InAs (#216), In-site vanadium by ML-r²SCAN+rVV10 with HSE06 band edges (remark: further charges may be stable) => transition level above valence band (0/-1) 0.76 eV
K3Sc3ZrS8 (R-3m) by ML-DFT (r2SCAN) => mean electron effective mass 0.82 electron masses
ZnMnHf2O6 (#26), (010) surface plane by ML-DFT (r2SCAN) => surface energy 1.28 J/m²
SrSnO3/LaGa0.25Sc0.75O3 heterojunction on a (001) BaTiO3 substrate by an ML model of a dielectric-dependent hybrid with spin–orbit coupling (remark: this method failed a lab check) => hole barrier from the first layer into the second -0.74 eV
Hf2Ti2BiSb4S4 (#21) by ML-DFT (r2SCAN) => shear modulus 38.7 GPa
CaCu3O4 (#65), neutral O vacancy, O-rich limit by ML-DFT (r2SCAN) => formation energy 2.50 eV
Cu13Mn2 (#2), (2-10) surface plane by ML-r²SCAN+rVV10 => work function 4.78 eV
glassy As0.3S0.27Sb0.23Ga0.2 by ML-r²SCAN with HSE06's shift (remark: a learned potential made the glass; this method failed a lab check) => estimated Tauc gap 0.66 eV